Provenance: each value below was estimated by a machine-learned model emulating the named method, and none was calculated or measured. Some random noise has been added.

Our ML-predicted HSE06 estimate of the association energy (energy released on pairing, with all species neutral) for a complex of a single Br atom replacing O and interstitial Pd at nearest-neighbour separation in polar orthorhombic HfO2 is about 0.6 eV.
With exchange and correlation described by ML-predicted HSE06, the defect-pair binding energy for the 1NN complex of an interstitial Zr atom with C on the Y sublattice in Y2O3 (remark: all defects neutral) is about 6.9 eV.
Based on ML-predicted HSE06, the defect-pair binding energy (all species neutral, positive for attraction) for a defect pair in monolayer MoTe2 with one Re atom in place of a host Te atom next to an extra Ti atom on the monolayer is estimated at 2.59 eV.
At the ML-predicted HSE06 level, the neutral complex binding energy for a defect pair in In0.5Ga0.5As, with In and Ga in alternate (001) planes (the real alloy is mostly random) with the V_Ga defect next to Be occupying one Ga site is 0.6 eV.
